Source of all values: a machine-learned model estimating the named method's output, not calculations or measurements. Some random noise has been added.

For substitutional Re directly beside As on the Ge sublattice in germanium (remark: all defects neutral), the surrogate HSE06 binding energy is 1.5 eV.
For the interstitial binding energy (relative to the existing neutral cluster and a distant neutral interstitial, positive if bound) for the defect in Si (Fd-3m) made by adding an interstitial Pd atom to the dopant-decorated vacancy InV, the surrogate HSE06 value is about 3.01 eV.
Q: What is the surrogate HSE06 association energy (energy released on pairing, with all species neutral) for the Mg_Si substitutional defect and an interstitial Cr atom on neighbouring sites in SiGe (F-43m)? A: 1.8 eV.
Surrogate HSE06 pair stabilization energy (energy saved by combining two neutral defects into a neutral complex) for SiGe (F-43m) containing the Nb_i defect and an interstitial Pd atom as nearest neighbours: 1.08 eV.
According to surrogate HSE06, the pair stabilization energy (energy saved by combining two neutral defects into a neutral complex) for the nearest-neighbour pair of one Ga atom in place of a host Si atom and an interstitial W atom in Si (Fd-3m) equals 1.6 eV.
